Approximate values from a learned model for real and hypothetical materials (not calculations):

crystal  symmetry  method  result
Cl2 H10 O4 S14  No. 15  ML-r2SCAN+rVV10 shifted to the HSE06 gap  direct absorption onset at α = 1 μm⁻¹ 3.58 eV
Fe2 Ge1 Rh1 Zr2  No. 174  ML-r2SCAN  energetic preference for ferromagnetism over the lowest-lying alternative ordering -10 meV per magnetic atom
C13H13NO2S  P21  ML-r2SCAN+rVV10 shifted to the HSE06 gap  predicted energy difference ΔE (absorption onset minus band gap) 0.045 eV
C43 Hf32  No. 8  ML-r2SCAN  cell volume per atom 11.7 Å³/atom